Estimates from a network trained on simulations for materials that may not exist

- sodium hexachlorohafnate (#15): ML-r2SCAN ε$_{∞}$ 2.88
- magnesium selenite (#148), (11-20) face: ML-r2SCAN ionization energy 6.67 eV
- RbCu4AgF9 (R3m), (0001) surface: ML-r2SCAN work function φ 4.32 eV
- La$_{4}$Sc$_{2}$Ge$_{3}$Se$_{15}$ (#149): ML-r²SCAN and r²SCAN+rVV10 ε$_{s}$ 16.9